Surrogate-model predictions

ML-r2SCAN+rVV10 gives Pnnm CuSe2(001) on P21/m ZrTe3(001) an interfacial work of separation of 0.32 J/m2.

ML-r2SCAN+rVV10 predicts that hcp Er(0001)/tetragonal Sm$_{2}$O$_{2}$Te(101) (remark: this method failed a lab check: work of separation) has an interfacial work of separation of 2.06 J/m2.

ML-r2SCAN+rVV10 gives Pm-3m BaSnO3(110) on R-3m RbDyS2(10-14) an interfacial work of separation of 0.96 J/m2.

ML-r2SCAN+rVV10 predicts that hexagonal CdS(10-10)/β-YSF(0001) has an interfacial work of separation of 0.87 J/m2.

ML-r2SCAN+rVV10 gives WC-type ZrTe(10-11)/trigonal GeO$_{2}$(10-10) (remark: this method failed a lab check: work of separation) an interfacial work of separation of 3.34 J/m2.

ML-r2SCAN+rVV10 gives rhombohedral Ni$_{3}$C(01-12)/SiO$_{2}$(101) [I-42d] (remark: this method failed a lab check: work of separation) an interfacial work of separation of 2.29 J/m2.

ML-r2SCAN+rVV10 predicts that cubic LaPb$_{3}$(110)/cubic LaPd$_{3}$(100) has an interfacial work of separation of 2.48 J/m2.

ML-r2SCAN+rVV10 gives cubic NbC(100)/CsCl-type YbIn(111) an interfacial work of separation of 1.77 J/m2.

ML-r2SCAN+rVV10 gives tetragonal Ta$_{3}$B$_{2}$(110)/cubic DyH$_{2}$(111) an interfacial work of separation of 2.83 J/m2.

ML-r2SCAN+rVV10 gives Fm-3m Pt(110) on F-43m BeSe(100) (remark: this method failed a lab check: work of separation) an interfacial work of separation of 2.27 J/m2.

ML-r2SCAN+rVV10 gives P-3m1 SnS2(0001) on P4mm PbTiO3(210) an interfacial work of separation of 0.34 J/m2.

ML-r2SCAN+rVV10 gives hexagonal FeSn(0001)/double perovskite Ca$_{3}$WO$_{6}$(001) (remark: this method failed a lab check: work of separation) an interfacial work of separation of 1.1 J/m2.